ML-r2SCAN and HSE06 gives ZnMg5O6 (space group C2/m) an electronic permittivity of 3.13.
ML-r2SCANh predicts that Cu2TcF6 (copper technetium fluoride) (space group P-31m, #162) has an electronic permittivity of 4.81.
ML-r2SCAN+U and HSE06 gives Ni4P8Se3O21 (space group P-1, #2) an electronic permittivity of 2.98.
ML-r2SCAN gives Ho2Be4Si4O15 (space group Pnma, #62) an electronic permittivity of 2.94.
ML-r2SCAN predicts that Hg2MgO3 (mercury magnesium oxide) (space group Cmc21, #36) has an electronic permittivity by r2SCAN of 6.51.
ML-r2SCAN+U+rVV10 and HSE06 gives CoI3 (space group P312) an electronic permittivity of 6.97.
ML-r2SCAN gives Y2Al2Cu2Sn2S9 (space group P1, #1) an electronic permittivity of 7.34.
ML-r2SCAN predicts that BaV2TeO8 (space group P21/c, #14) has an electronic permittivity of 4.00.
ML-r2SCAN gives Zn2GaF7 (zinc gallium fluoride) (space group P-1, #2) an electronic permittivity by r2SCAN of 2.31.
ML-HSE06 predicts that Ba3Y2Si3O12 (space group Ia-3d, #230) has an electronic permittivity of 3.13.
ML-r2SCAN predicts that Cu3GaAl2Se6 (space group C2) has an electronic permittivity of 7.70.
ML-r2SCAN predicts that Ga6MoO12 (gallium molybdenum oxide) (space group Imm2, #44) has an electronic permittivity by r2SCAN of 4.18.
ML-r2SCAN predicts that Li2Ca4ZnGe3O12 (space group Pmn21) has an electronic permittivity by r2SCAN of 3.12.
ML-r2SCANh gives Nd2Mg2O5 (neodymium magnesium oxide) (space group C2/c, #15) an electronic permittivity of 3.87.
ML-r2SCAN predicts that RhCd2GaSe4 (rhodium cadmium gallium selenide) (space group I-42m, #121) has an electronic permittivity by r2SCAN of 10.2.
ML-r2SCAN gives NaLaSe2 (sodium lanthanum selenide) (space group R-3m, #166) an electronic permittivity by r2SCAN of 5.36.
ML-r2SCAN gives magnesium chromate(VI) (space group I4/mmm, #139) an electronic permittivity of 3.53.
ML-r2SCAN+U and HSE06 gives Ni5CoO6 (nickel cobalt oxide) (space group C2/m, #12) an electronic permittivity of 5.02.
ML-r2SCAN predicts that Au2B2Se3S (space group C2, #5) has an electronic permittivity by r2SCAN of 10.1.
ML-HSE06 gives SiSnS4 (space group Fd-3m, #227) an electronic permittivity of 6.38.
ML-HSE06 predicts that Si2Sn7Ir2Se12S3 (space group C2/c, #15) has an electronic permittivity of 10.4.
ML-HSE06+D3 gives Gd3Ga5O12 (space group Ia-3d) an electronic permittivity of 3.73.
ML-r2SCAN predicts that Ra2MgTeO6 (space group P63mc) has an electronic permittivity by r2SCAN of 3.70.
ML-r2SCAN predicts that Li2PdP2O7 (space group C2/c, #15) has an electronic permittivity of 2.91.
ML-HSE06 predicts that NaScSe2 (sodium scandium selenide) (space group R-3m, #166) has an electronic permittivity of 5.92.
ML-HSE06 gives YSbO4 (space group P21/c) an electronic permittivity of 3.75.
ML-r2SCAN gives NaF (space group P63mc) an electronic permittivity by r2SCAN of 1.86.
ML-r2SCAN and r2SCAN+rVV10 gives SrCaZnP2 (strontium calcium zinc phosphide) (space group P-6m2, #187) an electronic permittivity of 8.4.
ML-HSEsol predicts that MnInAlS4 (manganese indium aluminum sulfide) (space group R-3m, #166) has an electronic permittivity of 5.46.
ML-r2SCAN predicts that Cu5MgO8 (space group F-43m) has an electronic permittivity of 11.3.
ML-r2SCAN+U and HSE06 predicts that Rb4C2Fe2O5 (space group C2/m) has an electronic permittivity of 2.94.
ML-r2SCAN and r2SCAN+rVV10 gives Ca2OAt2 (space group Ibam, #72) an electronic permittivity of 4.32.